Crystal, Space group, Functional, Long-wavelength Δn
ThO(CO₃), No. 190, ML-r2SCAN shifted to the HSE06 gap, 0.096
Ba(IO₃)₂, No. 5, ML-r2SCAN+rVV10 shifted to the HSE06 gap, 0.137
BaCdMgF₆, No. 74, ML-r2SCAN shifted to the HSE06 gap, 0.0110
Cs₆La₃Gd₃Ge₂S₁₆, No. 164, ML-r2SCAN+rVV10 shifted to the HSE06 gap, 0.037
Na₅Lu₈NpO₁₇, No. 12, ML-r2SCAN shifted to the HSE06 gap, 0.061
C₁₃H₁₉FO₅, No. 4, ML-r2SCAN+rVV10 shifted to the HSE06 gap, 0.064
C₁₁H₁₁BrCl₄O, No. 2, ML-r2SCAN+rVV10 shifted to the HSE06 gap, 0.214
C4H8O8V, Aea2, ML-r2SCAN+U shifted to the HSE06 gap, 0.121
GaHBrCl, No. 166, ML-r2SCAN+rVV10 shifted to the HSE06 gap, 0.059
C₉H₇NO₄, No. 4, ML-r2SCAN+rVV10 shifted to the HSE06 gap, 0.33
Cs₂SO₂(As₂O₇), No. 59, ML-r2SCAN shifted to the HSE06 gap, 0.033
Ag(C₂H₆N₂S)(CN), No. 2, ML-r2SCAN+rVV10 shifted to the HSE06 gap, 0.30
ULa₂O₆, No. 15, ML-r2SCAN shifted to the HSE06 gap + SOC, 0.064
SrYAlS₄, No. 11, ML-r2SCAN shifted to the HSE06 gap, 0.054
Sr₅NbGaN₄F₅, No. 2, ML-r2SCAN shifted to the HSE06 gap, 0.34
MgPbF₄, No. 123, ML-r2SCAN shifted to the HSE06 gap + SOC, 0.0148